Q: What does ML-r2SCAN+rVV10 with HSE06 band edges give for Fe(110) on MgO(001) (rock salt structure)?
A: The n-type barrier height is 3.21 eV.

Task: estimate the ML-HSE06 with spin–orbit coupling result for the In0.375Ga0.625As0.125P0.875/indium antimonide heterojunction (substrate: GaAs(110)) (remark: this method failed a lab check).
Answer: Ec(InSb) - Ec(In0.375Ga0.625As0.125P0.875) -0.57 eV